Cs₃V₃Ga₄Bi₂O₁₈ [P2₁/m] by ML-HSE06 => estimated electronic band gap 4.7 eV
Ba2Nd2In4O11 [Cmmm] by ML-HSE06 (remark: 4f levels left out) => estimated electronic band gap 2.7 eV
LiPb₂SbTe₄ [P2₁] by ML-HSE06 => estimated electronic band gap 1.0 eV
actinium aluminum telluride (AcAl₃Te₆) [P1̄] by ML-HSE06 => estimated electronic band gap 2.1 eV
CdMgSe2 [R3m] by ML-GW (G₀W₀@r²SCAN) => estimated electronic band gap 2.9 eV
ErSiAlO5 [Pc] by ML-HSE06 (remark: 4f levels left out) => estimated electronic band gap 6.7 eV
Sr3Si2As4 [Imma] by ML-HSE06 => estimated electronic band gap 1.3 eV
ordered Cd₀.₄Zn₀.₆Se [I4̄m2] by ML-DD-r²SCANH => estimated electronic band gap 2.2 eV
scandium titanium bismuth nitride (ScTi₂BiN) [P4/mmm] by ML-HSE06 => estimated electronic band gap 0.0 eV
Bi₈CuSi₇O₂₈ [P1] by ML-HSE06 => estimated electronic band gap 1.2 eV
barium tungsten oxide (Ba₃W₂O₉) [R3̄c] by ML-HSE06 => estimated electronic band gap 5.0 eV
cerium aluminum bromide (Ce₃AlBr₃) [I4₁32] by ML-HSE06 => estimated electronic band gap 0.0 eV
LaTa₇O₁₉ (lanthanum heptatantalate) [P1] by ML-HSE06 => estimated electronic band gap 4.2 eV
SrCaCdAsP [Cmc21] by ML-G0W0 with spin-orbit coupling => estimated electronic band gap 1.8 eV
Sr₃CaTa₂Ru₄O₁₉ [P2₁/c] by ML-HSE06 => estimated electronic band gap 1.8 eV
lanthanum manganese nitride (LaMnN₂) [Pmmn] by an ML model of an optimally tuned hybrid with spin-orbit coupling => estimated electronic band gap 1.0 eV